ML-r2SCAN meta-GGA predicts that YPd$_{2}$In [Fm$\bar{3}$m] has a resistivity ρ at 300 K of 23.0 micro-ohm cm.
ML-DFT (PBEsol) gives SrLi3Zn2Cr2Fe4 [P-6m2] a resistivity ρ at 300 K of 63 micro-ohm cm.
ML-r2SCAN meta-GGA predicts that Pd$_{5}$LiP [P4/mmm] has a resistivity ρ at 300 K of 10.7 micro-ohm cm.
ML-DFT (PBEsol) predicts that Mn$_{2}$FePt$_{2}$ [P4/mbm] has a resistivity ρ at 300 K of 22.5 micro-ohm cm.
ML-DFT (PBEsol) gives Mn$_{3}$Ni$_{3}$SbAs$_{2}$ [P4/mmm] a resistivity ρ at 300 K of 44.6 micro-ohm cm.
ML-r2SCAN meta-GGA predicts that Sc$_{9}$Al$_{8}$B$_{12}$ [P$\bar{3}$m1] has a resistivity ρ at 300 K of 27.9 micro-ohm cm.
ML-r2SCAN meta-GGA gives B2Si [Pmmn] a resistivity ρ at 300 K of 10.8 micro-ohm cm.
ML-PBEsol+SOC gives Cr4CuP [Cmm2] a resistivity ρ at 300 K of 106 micro-ohm cm.
ML-r2SCAN meta-GGA gives Ga$_{6}$IO$_{12}$ [R$\bar{3}$] a resistivity ρ at 300 K of 54 micro-ohm cm.
ML-r2SCAN meta-GGA predicts that Nd$_{2}$CCl [P6$_{3}$/mmc] has a resistivity ρ at 300 K of 63 micro-ohm cm.
ML-r2SCAN meta-GGA predicts that CaY$_{7}$Bi$_{16}$Ir$_{16}$ [I4/mmm] has a resistivity ρ at 300 K of 81 micro-ohm cm.
ML-r2SCAN meta-GGA gives La$_{2}$Th$_{3}$ [R$\bar{3}$m] a resistivity ρ at 300 K of 43.2 micro-ohm cm.
ML-r2SCAN meta-GGA predicts that Ti$_{14}$In$_{7}$Mo$_{9}$N$_{3}$ [P6$_{3}$/mmc] has a resistivity ρ at 300 K of 147 micro-ohm cm.
ML-r2SCAN meta-GGA predicts that Pt6P [C2/c] has a resistivity ρ at 300 K of 24.7 micro-ohm cm.
ML-r2SCAN meta-GGA predicts that LaPd [Pm$\bar{3}$m] has a resistivity ρ at 300 K of 23.0 micro-ohm cm.
ML-PBEsol+SOC predicts that BPt$_{3}$ [I4/mmm] has a resistivity ρ at 300 K of 18.1 micro-ohm cm.